Compound	Method	Remark	Work per unit area to separate the interface without relaxation [J/m²]
Ru3Ta on an a-ZrO2 substrate	ML-r2SCAN	a learned potential made the glass	2.58
largely disordered Y3Ti on an a-Al2O3 substrate, interfacial oxygen 7 nm⁻²	ML-r2SCAN	a learned potential made the glass	3.11
crystalline Os3Tc on an a-Al2O3 substrate, interfacial oxygen 7 nm⁻²	ML-r2SCAN	a learned potential made the glass	1.30
crystalline NbHfN2 on amorphous ZrO2	ML-r2SCAN	a learned potential made the glass	2.21
NiZn on an a-SiO2 substrate	ML-r2SCAN	a learned potential made the glass	0.28
crystalline V3Ag on an a-Al2O3 substrate, interfacial oxygen 4.5 nm⁻²	ML-r2SCAN	a learned potential made the glass	1.98
SiAl on an a-Al2O3 substrate	ML-r2SCAN	a learned potential made the glass	1.95
NiW on an a-Al2O3 substrate	ML-r2SCAN	a learned potential made the glass	1.85
RuW on an a-ZrO2 substrate, interfacial oxygen 4.5 nm⁻²	ML-r2SCAN	a learned potential made the glass	3.06
Ta3Ir on an a-Al2O3 substrate	ML-r2SCAN	a learned potential made the glass	2.98
crystalline HfC on an a-HfSiO4 substrate	ML-r2SCAN	a learned potential made the glass	1.23
Hf3Sb on an a-ZrO2 substrate	ML-r2SCAN	a learned potential made the glass	2.89
largely disordered Hf3Pt on amorphous ZrO2 with 2 O/nm² between them	ML-r2SCAN	a learned potential made the glass	4.62
crystalline Ag3Ti on an a-HfO2 substrate, interfacial oxygen 4.5 nm⁻²	ML-r2SCAN	a learned potential made the glass	3.56
crystalline Re3W on amorphous HfO2 with 2 O/nm² between them	ML-r2SCAN	a learned potential made the glass	2.34
Ba3Ir on amorphous ZrO2 with 4.5 O/nm² between them	ML-r2SCAN	a learned potential made the glass	2.84
BaSi on an a-ZrO2 substrate	ML-r2SCAN	a learned potential made the glass	2.21
TaMo on an a-SiO2 substrate	ML-r2SCAN	a learned potential made the glass	2.15
crystalline Hf3Zr on an a-ZrO2 substrate, interfacial oxygen 7 nm⁻²	ML-r2SCAN	a learned potential made the glass	3.19
W3Au on amorphous HfSiO4	ML-r2SCAN	a learned potential made the glass	0.94
BiMo on an a-HfO2 substrate	ML-r2SCAN	a learned potential made the glass	0.22
FeLu on an a-HfO2 substrate, interfacial oxygen 7 nm⁻²	ML-r2SCAN	a learned potential made the glass	3.62
Nb3La on an a-ZrO2 substrate	ML-r2SCAN	a learned potential made the glass	3.05
crystalline HfMoC2 on amorphous Al2O3	ML-r2SCAN	a learned potential made the glass	1.42